Machine-learning estimates, not calculations

S on O's site next to interstitial H in MgO (Fm-3m) was studied in ML-predicted HSE (remark: shallow levels aren't counted), where its (+3/+1) thermodynamic transition level below the conduction band edge equals 6.45 eV.

The Fᵢ-Liᵢ complex in alpha-alumina (R3̄c) was studied in ML-HSE (remark: shallow levels aren't counted), where its (+1/0) thermodynamic transition level below the conduction band edge equals 6.76 eV.